Estimates, from a fitted model

Columns: ML-estimated heat of formation [eV/atom]; ML-estimated bulk modulus K [GPa]; ML-estimated coefficient of thermal conductivity [W/(m K)]; ML-estimated volume per atom [Å³]
P2Au | -0.13 94 2.69 18.55
Ru2Pd3Br12 | -0.46 14.9 1.66 27.4
Lu14Si19 | -0.73 101 15.8 18.83
EuMgB2I2Cl8 | -1.6 13.9 0.71 29.0
ReHWO6 | -1.7 92 3.66 12.20
RbRuSe3 | -0.66 26.1 1.66 26.3
Bi2Li3O15Re3 | -1.8 60 1.46 13.01
Al2NiAu | -0.50 142 47.4 14.63
AgAsS | -0.11 50.0 0.74 22.4
Al3Os | -0.48 145 10.2 15.64
Ni2MoO | -0.66 228 16.5 11.13
Ru13Zn126 | -0.14 99 31.4 14.62
YbZn3 | -0.33 64 28.2 18.81
CsDyBrCl3 | -2.5 18.3 0.64 33.4
PrOF | -4.2 122 4.90 15.18
BiSe0.5S0.5I | -0.38 23.4 0.58 30.9
Co3Sn1.53In0.47S2 | -0.39 104 2.07 15.73
Mg2AsHO5 | -2.3 85 4.56 10.56
Cu3Tl2O6 | -0.77 128 3.45 12.12
GaH3 | 0.17 8.8 6.0 13.24
MnSn3 | -0.06 57 10.4 21.8
Zr2Ta9 | -0.02 168 21.6 19.09
Sc6Ag6Ge4Te19 | -0.66 36.5 0.75 27.7
LiDy3Mg3 | -0.09 39.6 13.4 26.8
Zr5As3 | -1.1 125 4.03 19.63
SI | 0.05 9.1 1.42 34.6
CsErMo2O8 | -2.5 40.3 2.21 17.52
Li2ScGe4 | -0.43 68 11.7 17.42
NaBe2GaF8 | -3.3 39.0 3.20 11.94
HoFeBiP3O12 | -2.5 93 2.48 12.69
Si2As2O | -0.8 37.5 7.1 20.2
NiMoRuO6 | -1.5 160 3.97 10.99